compound; symmetry; case; theory; remark; result
SrMoS4; I41/a; Li on Sr's site; ML-r2SCAN with HSE06 band edges; further charges may be stable; (+/0) donor level above the valence band 0.34 eV
sodium hexachlorohafnate (Na2HfCl6); R-3, No. 148; -; ML-DFT-HSE06; -; predicted band-gap energy 5.55 eV
Sr3YIn(101) surface; P2, No. 3; -; ML-RPBE; -; OH adsorption energy (RPBE) -2.39 eV
Fr2VCl6; I4/mmm, No. 139; -; ML-r2SCAN+U+rVV10; -; hole eff. mass 6.1 m_e
Cu3GeSe4; I-42m; (110) surface; ML-DFT-r2SCAN; -; surface formation energy 0.47 J/m²
film of LaGa2(10-12) on Sr2B2O5(001); -; -; ML-r2SCAN+rVV10; this method failed a lab check; separation work 1.05 J/m²
Si–As–S glass (7 at.% Si, 8 at.% As and 85 at.% S); -; -; ML-r2SCAN+D3; a learned potential made the glass; predicted electronic gap not counting tail states 2.46 eV
SbAsPt3(100) surface; Cmcm, No. 63; -; an ML model of the study of adsorption in HSE06 (starting from r2SCAN's structures); -; ΔE_ads(CO) at the HSE06 level -0.92 eV
junction between SiGe (Ge fraction 0.53125) and Ge on InP(001); -; -; ML-HSE06 + SOC; this method failed a lab check; ΔEv (first layer relative to the second layer) -0.25 eV
VRh4Pt3(001) surface; I4/mmm, No. 139; -; ML-RPBE; -; Ead of H using RPBE -0.35 eV
BAs; P63mc; interstitial H; an ML model of the study of a defect (r2SCAN, against HSE06's band edges); further charges may be stable; defect formation energy at mid-gap under the most favorable growth conditions 2.79 eV
Ba3Sr2Mg; Cmmm, No. 65; -; ML-DFT-r2SCAN; -; ħω_p 1.96 eV